Estimates, from a fitted model

# ML-estimated band gap [eV]
Cs₃Bi₀.₇₈Sb₁.₂₂Br₉ | 2.39
La4Pd3S6O6 [R-3] | 1.31
MnAl₁.₄Rh₀.₆O₄ | 2.63
Cu₂CdGe₀.₆₅Sn₀.₃₅Se₄ | 1.12
Sn₀.₈Pb₀.₂I₄ | 1.94
Mg₂AsH₇O₈ | 5.63
K3MoIO4 | 4.05
Zn(LaS₂)₂ | 2.74
SnS₀.₅₆Se₁.₄₄ | 1.38
AlTlTe₂ | 1.27
Ba₃Sb₀.₀₈Bi₅.₉₂SnSe₁₃ | 0.60
BaGa₂GeTe₆ | 0.92
Ba4As3S8F | 2.34
La1.1Bi0.9S3 | 1.03
MnBi₀.₂₅Sb₀.₇₅Te₃ | 0.24
Rb2AsAgS4 | 2.16
Rb₂Ge(AuS₂)₂ | 2.90
BaNb2As2O11 | 3.37
HoAl6Ga4Ag3O18 | 4.00
Cu₂GeSe₂.₃S₀.₇ | 1.12
GaGeSe | 1.44
SbTeRu₀.₀₈Rh₀.₉₂ | 0.42
B₀.₉₂Al₀.₀₈P | 2.10
Cu₁.₉₅Ge₀.₃₇Hg₀.₂₅Se₄Si₀.₆₄Zn₀.₇₅ | 1.50